## TiTe2/1L-PtS2 junction
ML-r2SCAN+rVV10 with HSE06 band edges results
remark: this method failed a lab check
ΦBn: 0.79 eV